formula  space group  theory  refractive index at 589 nm
Si6SnGe2S18  P21/c  ML-r2SCAN+rVV10 shifted to the HSE06 gap  2.37
Ag2TeI4Cl2  I4/mmm  ML-r2SCAN+rVV10 shifted to the HSE06 gap  3.29
SrV5Ni4Pb2O19  P21/c  ML-r2SCAN+U shifted to the HSE06 gap  2.28
Ba5GeBi2  Pnma  ML-r2SCAN shifted to the HSE06 gap + spin-orbit coupling  3.28
ZnSmGaSe2S2  C2  ML-r2SCAN shifted to the HSE06 gap  2.70
Sr4FeH20C16N4O6  C2/m  ML-r2SCAN+rVV10 shifted to the HSE06 gap  1.72
Fe6H6CdCl2N4  P21/c  ML-r2SCAN+rVV10 shifted to the HSE06 gap  2.72
Cu2FeAsO6  P1  ML-r2SCAN+U shifted to the HSE06 gap  2.49
LiCoMnO4  Imma  ML-r2SCAN+U shifted to the HSE06 gap  2.42
Tl2TeI4F2  I4/mmm  ML-r2SCAN+rVV10 shifted to the HSE06 gap  3.16
Rb3Ra2Gd2PuHfO11  C2/m  ML-r2SCAN shifted to the HSE06 gap  1.96
CsTh2(AsO4)3  C2/c  ML-r2SCAN shifted to the HSE06 gap  1.82